formula & space group & method & hole eff. mass [m_0] \\
\hline
Au4Cd3ZnCs4S8 & Cmme, #67 & ML-r2SCAN+rVV10 & 1.46 \\
WCuZn2O6 & R3, #146 & ML-r2SCAN+U & 4.0 \\
V7CrMg32O40 & P4/m, #83 & ML-r2SCAN+U & 24.2 \\
AcHIBr & R3m, #160 & ML-r2SCAN+rVV10 & 2.13 \\
Y5Sr3O12 & I4_1/acd, #142 & ML-r2SCAN+U & 4.9 \\
NbRhBa4O8 & P2_1/m, #11 & ML-r²SCAN & 4.5 \\
AgInS2O8 & R-3, #148 & ML-r²SCAN & 6.2 \\
MgCa2O3 & P-3m1, #164 & ML-r²SCAN & 1.83 \\